Surrogate-model predictions

Q: What does ML-HSE06 give for Y at a site normally held by Ti adjacent to In occupying one Ti site in rutile TiO2 (remark: shallow levels aren't counted)?
A: The thermodynamic 0/-2 level above the valence band is 0.58 eV.

Q: What does ML-estimated HSE06 give for a Zn_C substitution beside Be replacing a Si atom in 3C-SiC (remark: shallow levels aren't counted)?
A: The +2/+1 thermodynamic level (from VBM) is 0.05 eV.

Task: estimate the ML-predicted HSE06 result for the Ba_Hf-P_Hf complex in monoclinic HfO2 (P21/c) (remark: shallow levels aren't counted).
Answer: energy of the -3/-5 transition above the valence band top 5.56 eV

Task: estimate the estimated HSE06 result for the 1NN complex of the H_i defect with Zn on the C sublattice in C (Fd-3m) (remark: shallow levels aren't counted).
Answer: transition level above valence band (0/-1) 1.52 eV

Task: estimate the ML-HSE06 result for fluorine at an oxygen site next to a silicon atom occupying an oxygen site in alpha-quartz SiO2 (P3221) (remark: shallow levels aren't counted).
Answer: transition level above valence band (+1/0) 3.34 eV

Q: What does estimated HSE06 give for a nearest-neighbor pair of P replacing a Ge atom and Na substituting for Ge in rutile GeO2 (remark: shallow levels aren't counted)?
A: The thermodynamic +1/0 level above the valence band is 0.55 eV.

Q: What does ML-HSE06 give for a missing Se atom beside a Be atom occupying a W site in 2H-WSe2 (P63/mmc) (remark: shallow levels aren't counted)?
A: The -1/-2 level, VBM-referenced is 1.06 eV.

Task: estimate the surrogate HSE06 result for a complex of a single Cu interstitial and P substituting for Si at nearest-neighbour separation in Si-I (remark: shallow levels aren't counted).
Answer: energy of the +1/0 transition above the valence band top 0.74 eV